{"compound": "a-Ge48Sb23Se3Te26", "method": "an ML model of a learned potential", "density [g/cm³]": 5.43}
{"compound": "amorphous S62Ta38 oxynitride with 31% N", "method": "an ML model of a learned potential", "density [g/cm³]": 4.85}
{"compound": "a-Al0.41Ga0.38Y0.21O1.5", "method": "an ML model of a learned potential", "density [g/cm³]": 3.99}
{"compound": "a-Si0.43Sc0.43Ta0.14O1.855", "method": "an ML model of a learned potential", "density [g/cm³]": 3.72}
{"compound": "a-Si0.89Mg0.11OxNy (N/(N+O) = 0.27)", "method": "an ML model of a learned potential", "density [g/cm³]": 2.54}
{"compound": "amorphous Si65Te35", "method": "an ML model of a learned potential", "density [g/cm³]": 3.93}
{"compound": "a-Ge36Mg20Se28Te16", "method": "an ML model of a learned potential", "density [g/cm³]": 4.51}
{"compound": "amorphous Si61Mg34Ti5 oxide", "method": "an ML model of a learned potential", "density [g/cm³]": 2.48}
{"compound": "a-Si0.48Mg0.42Ta0.1OxNy (N/(N+O) = 0.18)", "method": "an ML model of a learned potential", "density [g/cm³]": 3.43}
{"compound": "a-Ta0.46Ge0.43Ti0.11O2.23", "method": "an ML model of a learned potential", "density [g/cm³]": 4.98}
{"compound": "amorphous As61Al32Sr7 oxynitride with 30% N", "method": "an ML model of a learned potential", "density [g/cm³]": 3.87}
{"compound": "a-As46Ga11Se29Te14", "method": "an ML model of a learned potential", "density [g/cm³]": 4.73}